Machine-learning estimates, not calculations

When a tetragonal W₂B(211)/tetragonal BaNb₄O₆(100) stack is calculated with ML-r2SCAN+rVV10, the interfacial work of separation is 3.73 J/m².

When Fd-3m ZnCr2O4(100) on R-3m KDyS2(10-14) is calculated with ML-r2SCAN+rVV10, the interfacial work of separation is 1.31 J/m².

When a cubic YB₁₂(110)/tetragonal Ta₅Ge₃(110) stack is calculated with ML-r2SCAN+rVV10, the interfacial work of separation is 5.17 J/m².

When I4/mcm RbN3(001) on Fm-3m BaF2(110) is calculated with ML-r2SCAN+rVV10, the interfacial work of separation is 0.47 J/m².

When Pt₃Sn(111) on top of LaInO₃(001) is calculated with ML-r2SCAN+rVV10 (remark: this method failed a lab check: a work of adhesion's change between two substrates), the interfacial work of separation is 1.56 J/m².

We ran ML-r2SCAN+rVV10 on Fm-3m NdS(100) on P42/mnm MgF2(100) (remark: this method failed a lab check: work of separation) and found that its interfacial work of separation is 0.66 J/m².

We ran ML-r2SCAN+rVV10 on a monoclinic Hf₂Te(001)/antiperovskite K₃OI(100) stack (remark: this method failed a lab check: work of separation) and found that its interfacial work of separation is 1.27 J/m².

We ran ML-r2SCAN+rVV10 on a CsCl-type PrHg(100)/tetragonal Ba₂CaWO₆(001) stack (remark: this method failed a lab check: work of separation) and found that its interfacial work of separation is 1.91 J/m².